Machine-learning estimates, not calculations

surrogate r2SCAN+rVV10 gives a cubic YB12 (100)/cubic TbHg (110) stack a W_sep of 2.76 J/m2. surrogate r2SCAN+rVV10 gives the Re (0001)/cubic perovskite-type SrMoO3 (110) interface (remark: this method has passed no lab check, and failed one on pairs that react) a W_sep of 2.49 J/m2.